Estimates, from a fitted model

ML-estimated volume per atom [Å³]
CdCl4H8HgO4 = 13.89
FeSrSeO = 20.4
Sc2Cs3Br9 = 34.7
GaCe = 26.1
Ba3LaB6H27 = 11.22
PO = 16.57
NaNiBHg2O11 = 14.35
YTe10H6I3OF3 = 25.0
Cs0.7Rb0.3SiAs2O7F = 14.84
Hg6Ta2H15Cl7 = 16.61
Fe2SnAl2O6F2 = 11.01
SiGeF6 = 14.30
ZrInAg2 (Fm-3m) = 18.98
BaP3Mo3O16 = 13.21
AlSeBr (Pnma) = 29.0
Ti6Ca4Sm2Te4O27 = 13.50